Machine-learning estimates, not calculations

| compound | theory | remark | work of separation [J m-2] |
|---|---|---|---|
| Cmcm CaTi2O4(001) on Fm-3m HfN(100) | ML-predicted r2SCAN+rVV10 | - | 1.79 |
| tetragonal Hf3Te2(001) covered by tetragonal Nb3Si(100) | ML-predicted r2SCAN+rVV10 | - | 1.43 |
| tetragonal MnF2(100) covered by rock-salt NdSb(100) | ML-predicted r2SCAN+rVV10 | this method failed a lab check: work of separation | 1.03 |
| hexagonal CuAlO2(10-10) covered by hexagonal Tb(10-10) | ML-predicted r2SCAN+rVV10 | this method failed a lab check: work of separation | 2.07 |
| rhombohedral PtTe(0001) covered by fcc Au(111) | ML-predicted r2SCAN+rVV10 | - | 1.11 |
| cubic CdSe(100) covered by Td-WTe2(001) | ML-predicted r2SCAN+rVV10 | this method failed a lab check: work of separation | 0.34 |
| I4/mmm WSi2(110) on P6/mmm HfB2(10-11) | ML-predicted r2SCAN+rVV10 | - | 3.92 |
| tetragonal FePt(101) covered by tetragonal CuAl2(101) | ML-predicted r2SCAN+rVV10 | - | 3.52 |
| Pnma Cr3C2(101) on Pn-3m Cu2O(110) | ML-predicted r2SCAN+rVV10 | this method failed a lab check: work of separation | 2.42 |
| TaN(10-11) (P-62m) covered by cubic LuS(100) | ML-predicted r2SCAN+rVV10 | - | 2.25 |
| cubic Co2MnSi(111) covered by orthorhombic NiGe(101) | ML-predicted r2SCAN+rVV10 | - | 4.06 |
| tetragonal Ba2CaWO6(001) covered by cubic SrZrO3(100) | ML-predicted r2SCAN+rVV10 | - | 2.69 |
| bcc Na(111) covered by fcc Cu(111) | ML-predicted r2SCAN+rVV10 | - | 1.29 |
| P-3m1 Ta2C(0001) on I4/mcm Mo2B(101) | ML-predicted r2SCAN+rVV10 | - | 5.67 |
| P4/nmm LaOF(100) on Pm-3m BaSnO3(110) | ML-predicted r2SCAN+rVV10 | - | 1.77 |
| tetragonal Pd4Se(100) covered by α2-Ti3Al(20-21) | ML-predicted r2SCAN+rVV10 | - | 5.06 |
| tetragonal TaO2(100) covered by cubic NiMnSb(100) | ML-predicted r2SCAN+rVV10 | - | 1.52 |
| cubic LuPd(110) covered by trigonal Ti6O(10-10) | ML-predicted r2SCAN+rVV10 | - | 2.85 |
| spinel MgSc2S4(100) covered by cubic Nb3Sn(100) | ML-predicted r2SCAN+rVV10 | this method failed a lab check: work of separation | 2.26 |
| rhombohedral GaF3(0001) covered by cubic HfW2(111) | ML-predicted r2SCAN+rVV10 | this method failed a lab check: work of separation | 3.09 |
| rhombohedral CaMgC2O6(10-14) covered by cubic SrTl(100) | ML-predicted r2SCAN+rVV10 | this method failed a lab check: work of separation | 0.64 |
| I4/mcm CoSn2(100) on Fm-3m Na2O(110) | ML-predicted r2SCAN+rVV10 | this method failed a lab check: work of separation | 1 |
| Cmmm Ta5B6(010) on P4/mbm Nb3B2(100) | ML-predicted r2SCAN+rVV10 | - | 6.86 |
| trigonal Pd3P2S8(0001) covered by hcp Tl(0001) | ML-predicted r2SCAN+rVV10 | this method failed a lab check: work of separation | 0.23 |